Estimated by a model fitted to DFT

An extra N atom between lattice sites in the first coordination shell of interstitial N in monoclinic HfO2 was studied in ML-estimated HSE06 (remark: shallow levels aren't counted), where its -2/-4 level relative to the VBM equals 4.1 eV. The 1NN complex of Ga substituting for Zr with a single Cr interstitial in HfZrO4 (Pc) (an ordered alloy) was studied in ML-predicted HSE06 (remark: shallow levels aren't counted), where its 0/-1 thermodynamic level (from VBM) equals 4.04 eV. Within surrogate HSE06, the Te_Si-Na_i complex in diamond cubic Si (remark: shallow levels aren't counted) is found to have a +3/+2 level relative to the VBM of 0.23 eV. Substitutional S on the O sublattice beside substitutional Al on the Ge sublattice in hexagonal GeO2 was studied in estimated HSE06 (remark: shallow levels aren't counted), where its +1/0 thermodynamic level (from VBM) equals 2.22 eV. One Zr atom in place of a host Hf atom with the S-on-O substitution as its nearest neighbour in HfSiO4 (I41/amd) was studied in surrogate HSE06 (remark: shallow levels aren't counted), where its thermodynamic -1/-2 level above the valence band equals 6.95 eV. A nearest-neighbor pair of an yttrium atom occupying a zirconium site and a Se_O substitution in monoclinic ZrO2 was studied in ML-estimated HSE06 (remark: shallow levels aren't counted), where its thermodynamic +1/-1 level above the valence band equals 1.94 eV. Within ML-estimated HSE06, substitutional S on the O sublattice next to a Cr atom at an interstitial site in α-quartz SiO2 (remark: shallow levels aren't counted) is found to have a +1/0 thermodynamic level (from VBM) of 4.66 eV. The nearest-neighbour configuration of an interstitial Be atom and one Zn atom in place of a host Si atom in β-Si3N4 (P63/m) was studied in surrogate HSE06 (remark: shallow levels aren't counted), where its transition level above valence band (0/-2) equals 4.85 eV.